Approximate values: calculated results with some random noise added.

For Al_Ge or Al_Si at the Ge/Si₀.₂₅Ge₀.₇₅(001) heterointerface (1.59 × 10¹⁴ atoms per square centimeter) (remark: the alloy is an ordered stand-in), the approximate r2SCAN energy to move the dopant from the main interface site to the Ge site in the third atomic layer of Si₀.₂₅Ge₀.₇₅ is about 0.12 eV.
The ΔE (substituting for Si in Si atomic layer 3, relative to the main interface site) for N in place of Ge or Si at the interface of Ge on Si(001) (1.69×10¹⁴ per cm²) (remark: another sort of site lies lower), according to approximate r2SCAN, is 0.0 eV.
Note that the approximate r2SCAN ΔE (substituting for Si in Si atomic layer 3, relative to the main interface site) for beryllium occupying the silicon site at the interface of GaP grown on (001)-oriented silicon (1.69 × 10¹⁴ atoms per square centimeter) is 1.02 eV.
For reference, the approximate r2SCAN energy difference ΔE for Si-site substitution in the first Si atomic layer, measured from the main interface site for substitutional Bi on Ge or Si sites at the Ge/Si(111) interface (1.95 × 10¹⁴ atoms per square centimeter) is about 0.00 eV.
The approximate HSE06 result for the ΔE (substituting for As in bulk In₀.₂₅Ga₀.₇₅As, relative to the main interface site) of substitutional N on the As site at the In₀.₂₅Ga₀.₇₅As/GaAs(001) interface (1.56 × 10¹⁴ atoms per square centimeter) is 0.0 eV.
We consider Zn in place of Ge or Si at the interface of Ge on Si0.25Ge0.75(001) (1.59×10¹⁴ per cm²) (remark: the alloy is an ordered stand-in), for which the approximate r2SCAN relative energy (Si-site substitution in the 6th Si₀.₂₅Ge₀.₇₅ atomic layer vs. main interfacial site) is about 0.10 eV.
The approximate HSE06 result for the ΔE (substituting for Ga in GaAs atomic layer 2, relative to the main interface site) of Zn in place of Al or Ga at the interface of Al0.5Ga0.5As on GaAs(001) (1.56×10¹⁴ per cm²) is about 0.0 eV.
Question: For substitutional Sc on the Ga site at the InAs/GaSb(001) interface (1.33 × 10¹⁴ atoms per square centimeter), what is the ΔE (substituting for Ga in GaSb atomic layer 2, relative to the main interface site) in approximate HSE06? Answer: about -0.01 eV.
The entry for substitutional Ge on the Ga site at the InAs/GaSb(001) interface (1.33 × 10¹⁴ atoms per square centimeter) records the approximate HSE06 ΔE (substituting for Ga in GaSb atomic layer 2, relative to the main interface site) as about 0.03 eV.
The entry for B_Ge or B_Si at the Si₀.₅Ge₀.₅/Ge(001) heterointerface (1.55 × 10¹⁴ atoms per square centimeter) (remark: the alloy is an ordered stand-in) records the approximate r2SCAN ΔE (substituting for Si in bulk Si₀.₅Ge₀.₅, relative to the main interface site) as 0.09 eV.
The value we adopt for the approximate r2SCAN ΔE (interstitial in Si bulk minus main interface site) of interstitial H at the Ge/Si(111) interface (1.95 × 10¹⁴ atoms per square centimeter) is 0.0 eV.
Going by approximate r2SCAN, the ΔE (substituting for Si in Si atomic layer 3, relative to the main interface site) for Sn in place of Ge or Si at the interface of Ge on Si(110) (1.59×10¹⁴ per cm²) should be about -0.04 eV.
The short answer is that the approximate HSE06 ΔE (substituting for As in bulk GaAs, relative to the main interface site) for Bi in place of As at the interface of Al0.25Ga0.75As on GaAs(001) (1.56×10¹⁴ per cm²) is about 0.00 eV.
For interstitial Na at the Ge/Si(110) interface (1.59 × 10¹⁴ atoms per square centimeter), approximate r2SCAN gives the ΔE (interstitial in Ge bulk minus main interface site) as 0.0 eV.
The approximate r2SCAN result for the relative energy ΔE (Si site, Si atomic layer 6, main interface site = 0) of tellurium substituted for germanium or silicon at the interface of Si₀.₅Ge₀.₅ grown on Si(001) (1.69 × 10¹⁴ atoms per square centimeter) (remark: the alloy is an ordered stand-in) is about 0.0 eV.
What does approximate r2SCAN give for the relative energy when substituting for As in the first GaAs atomic layer (main interface site = 0) of interfacial Bi occupying As or P lattice sites in the In₀.₅Ga₀.₅P/GaAs(001) heterostructure (1.56 × 10¹⁴ atoms per square centimeter)? 0.08 eV.
Note on Mg in place of Al, Ga or In at the interface of In0.5Al0.5As on In0.5Ga0.5As(001) (1.44×10¹⁴ per cm²): ΔE (substituting for Ga in In₀.₅Ga₀.₅As atomic layer 2, relative to the main interface site) with approximate HSE06 is 0.0 eV.
The E(interstitial in InP bulk) − E(main interface site) that approximate HSE06 assigns to H as an interstitial at the interface of In0.5Ga0.5As on InP(001) (1.43×10¹⁴ per cm²) is 0.0 eV.
